Estimated by a model fitted to DFT

Compound & Method & Remark & Work of separation W_sep [J m-2] \\
\hline
cubic LaNi₂(110)/3C-Ag(111) interface & estimated r2SCAN+rVV10 & - & 2.37 \\
cubic cobalt chromite (110)/rhombohedral sodium bifluoride (01-12) interface & estimated r2SCAN+rVV10 & - & 0.81 \\
Fm-3m LaH2(111) on I4/mmm Pt2Si(101) & estimated r2SCAN+rVV10 & - & 3.23 \\
tetragonal Nb₅Te₄(110)/hexagonal terbium(0001) interface & estimated r2SCAN+rVV10 & - & 1.83 \\
P63/mmc Ti(10-10) on R-3m KDyS2(10-11) & estimated r2SCAN+rVV10 & this method failed a lab check: work of separation & 1.52 \\
orthorhombic perovskite NdRhO₃(001)/cubic rubidium auride (110) interface & estimated r2SCAN+rVV10 & - & 1.33 \\
molybdenum(110) bonded to orthorhombic perovskite-structured lanthanum indate (010) & estimated r2SCAN+rVV10 & this method failed a lab check: a work of adhesion's change between two substrates & 2.87 \\
cubic HoTl(110)/orthorhombic TcP₃(100) interface & estimated r2SCAN+rVV10 & this method failed a lab check: work of separation & 2.25 \\
gallium(010) bonded to anti-CdI2-structured tantalum hemicarbide (01−11) & estimated r2SCAN+rVV10 & this method has passed no lab check, and failed one on pairs that react & 2.7 \\
hexagonal vanadium phosphide (10-10)/orthorhombic magnesium orthosilicate (100) interface & estimated r2SCAN+rVV10 & this method failed a lab check: work of separation & 0.53 \\
hexagonal tantalum disulfide (0001)/hexagonal copper aluminum oxide (11-20) interface & estimated r2SCAN+rVV10 & this method failed a lab check: work of separation & 0.66 \\
hexagonal CaAgP(10-10)/rhombohedral RbSmO₂(0001) interface & estimated r2SCAN+rVV10 & - & 0.42 \\
F-43m ZnS(110) on I41/amd ScVO4(101) & estimated r2SCAN+rVV10 & - & 0.62 \\
orthorhombic Na₂PtO₂(001)/cubic strontium sulfide (100) interface & estimated r2SCAN+rVV10 & - & 0.4 \\
cubic scandium monoselenide (100)/monoclinic hafnium triselenide (001) interface & estimated r2SCAN+rVV10 & this method failed a lab check: work of separation & 1.22 \\
Fm-3m PbSe(100) on R3m GeTe(11-20) & estimated r2SCAN+rVV10 & - & 0.44 \\
F-43m InP(100) on Pnma LaYO3(100) & estimated r2SCAN+rVV10 & - & 1.02 \\
C49 zirconium disilicide (021)/CsCl-type YAg(110) interface & estimated r2SCAN+rVV10 & - & 2.51 \\
cubic trimolybdenum silicide (111)/hexagonal yttrium fluorosulfide (0001) interface & estimated r2SCAN+rVV10 & this method failed a lab check: work of separation & 1.46 \\
P63/mmc Nb2AlC(0001) on P-31c Ti6O(10-10) & estimated r2SCAN+rVV10 & - & 4.32 \\
Ir(001) on LaScO3(010) (orthorhombic perovskite structure) & estimated r2SCAN+rVV10 & this method failed a lab check: a work of adhesion's change between two substrates & 1.61 \\
cubic tantalum nitride (100)/orthorhombic yttrium orthoaluminate (001) interface & estimated r2SCAN+rVV10 & this method failed a lab check: work of separation & 1.48 \\
Chevrel-phase Mo₃Te₄(01-12)/rhombohedral PdCoO₂(0001) interface & estimated r2SCAN+rVV10 & - & 1.9 \\
F-43m BP(110) on F-43m YNiBi(110) & estimated r2SCAN+rVV10 & - & 1.96 \\
ruthenium(0001) bonded to Ta-terminated ε-Fe2N-structured ditantalum nitride (10−11) & estimated r2SCAN+rVV10 & this method has passed no lab check, and failed one on pairs that react & 5.41 \\
cubic TiRu(110)/hexagonal niobium diselenide (0001) interface & estimated r2SCAN+rVV10 & - & 2.61 \\
MoSi2-type OsAl₂(110)/hexagonal SrCuAs(10-10) interface & estimated r2SCAN+rVV10 & - & 1.88 \\
cubic yttrium dihydride (111)/orthorhombic zinc monoarsenide (010) interface & estimated r2SCAN+rVV10 & this method failed a lab check: work of separation & 1.3 \\
hexagonal dysprosium(0001)/rhombohedral RbDyO₂(0001) interface & estimated r2SCAN+rVV10 & this method failed a lab check: work of separation & 0.42 \\
Pnma PtSi(100) on Pna21 CdP2(110) & estimated r2SCAN+rVV10 & this method failed a lab check: work of separation & 1.73 \\
P6/mmm LaGa2(10-12) on Im-3m Cr(110) & estimated r2SCAN+rVV10 & - & 2.82 \\
tetragonal yttrium disilicide (001)/silicon carbide (100) (F-43m) interface & estimated r2SCAN+rVV10 & this method failed a lab check: work of separation & 3.92 \\